Output of a DFT surrogate for materials that may not exist (not simulated directly):

We ran ML-r2SCAN with HSE06's shift on amorphous Si66B29Al5 oxynitride with 47% N (remark: a learned potential made the glass; this method failed a lab check) and found that its estimated Tauc band gap is 5.14 eV.

When a-HfLaOxNy (Hf:La = 75:25, O:N = 64:36) is calculated with ML-r2SCAN with HSE06's shift (remark: a learned potential made the glass; this method failed a lab check), the estimated Tauc band gap is 3.47 eV.

When amorphous Ni65Zr26Al9 oxynitride with 59% N is calculated with ML-r2SCAN with HSE06's shift (remark: a learned potential made the glass; this method failed a lab check), the estimated Tauc band gap is 2.86 eV.

We ran ML-r2SCAN with HSE06's shift on a-Zr0.59P0.41O2.205 (remark: a learned potential made the glass; this method failed a lab check) and found that its estimated Tauc band gap is 5.49 eV.